Surrogate-model predictions

Q: What does surrogate r2SCAN+rVV10 give for Im-3m Ta(110) on Fm-3m LuS(100)?
A: The work of separation per unit area is 2.43 J/m^2.

Task: estimate the surrogate r2SCAN+rVV10 result for the Tl(0001)/polar orthorhombic hafnia-type ZrO2(210) interface (remark: this method failed a lab check: a work of adhesion's change between two substrates).
Answer: interface separation energy 0.61 J/m^2

Task: estimate the surrogate r2SCAN+rVV10 result for a film of NiAl(110) [Pm-3m] on CuInS2(101) [I-42d] (remark: this method failed a lab check: work of separation).
Answer: work of separation per unit area 1.24 J/m^2

Task: estimate the surrogate r2SCAN+rVV10 result for a film of InSb(110) [F-43m] on CsPbF3(100) [Pm-3m].
Answer: work of separation per unit area 0.32 J/m^2

Task: estimate the surrogate r2SCAN+rVV10 result for a film of Hf(0001) [P63/mmc] on Ba5Nb4O15(0001) [P-3m1] (remark: this method failed a lab check: work of separation).
Answer: work of separation per unit area 1.75 J/m^2

Task: estimate the surrogate r2SCAN+rVV10 result for a film of BaTe2(100) [I4/mcm] on C(111) [Fd-3m].
Answer: work of separation per unit area 1.73 J/m^2

Task: estimate the surrogate r2SCAN+rVV10 result for Fm-3m Pt(110) on P-6m2 WC(11-20).
Answer: work of separation per unit area 5.16 J/m^2

Q: What does surrogate r2SCAN+rVV10 give for a film of As(0001) [R-3m] on Au2O3(010) [Fdd2] (remark: this method failed a lab check: work of separation)?
A: The work of separation per unit area is 1.42 J/m^2.